Approximate values from a learned model for known or invented materials.

| Formula | Symmetry | System | Method | Ionisation energy [eV] |
|---|---|---|---|---|
| (101̄3) KBaBi surface | P6₃/mmc | from the bulk band edges | ML-DFT-HSE06 | 2.49 |
| (100) Sr₃In₂P₄ surface | C2/c | from the bulk band edges | ML-DFT-r2SCAN | 3.35 |
| (101̄1) FrRbS surface | P6̄2m | from the bulk band edges | ML-r2SCAN+rVV10 | 2.59 |
| (101̄2) TlTa₃O₆(SeO₃)₂ surface | P3m1 | from the bulk band edges | ML-DFT-r2SCAN | 7.80 |
| Li4TlF7 | F-43m | (111) surface, from the bulk band edges | ML-DFT-HSE06 | 10.05 |
| (100) BaCO₃ surface | P4mm | from the bulk band edges | ML-DFT-r2SCAN | 5.45 |
| (011) K₂In₄IrRuO₁₂ surface | P2₁/c | from the bulk band edges | ML-DFT-HSE06 | 5.67 |
| (100) LiHg₂AlS₄ surface | I4̄2m | from the bulk band edges | ML-DFT-HSE06 | 7.02 |
| (102) CoTeO₄ surface | P1̄ | from the bulk band edges | ML-DFT-HSE06 | 7.77 |
| Nb8Si3Pb3O31 | P2/c | (010) surface, from the bulk band edges | ML-DFT-HSE06 | 7.78 |
| (101̄0) SrGa(BO₃)F₂ surface | P6₃/m | from the bulk band edges | ML-DFT-r2SCAN | 7.46 |
| (001) Ag₂RuO₂F₄ surface | C2/m | from the bulk band edges | ML-r2SCAN+rVV10 | 6.73 |